Machine-learning estimates, not calculations

formula & symmetry & system & method & result \\
\hline
monoclinic HfO$_2$ & P2$_1$/c & H$_\text{i}$–Zr$_\text{Hf}$ center & estimated HSE06 & pairing energy (energy cost of separating the pair) for Zr$_\text{Hf}^{×}$ + H$_\text{i}^{•}$ -> (Zr$_\text{Hf}$–H$_\text{i}$)$^{•}$ 0.01 eV \\
α-quartz O$_2$Si & P3$_2$21 & Be$_\text{i}$–C$_\text{Si}$ center & ML-HSE06 & pairing energy (energy cost of separating the pair) for C$_\text{Si}^{×}$ + Be$_\text{i}^{×}$ -> (C$_\text{Si}$–Be$_\text{i}$)$^{×}$ 2.16 eV \\